ML-r2SCAN with HSE06 band edges predicts that H-terminated diamond(100) covered by La2Sb (remark: this method failed a lab check) has an n-type SBH of 3.73 eV.
ML-r2SCAN+rVV10 gives In2Rh4S9 (P42/m) a bulk modulus B_0 of 108 GPa.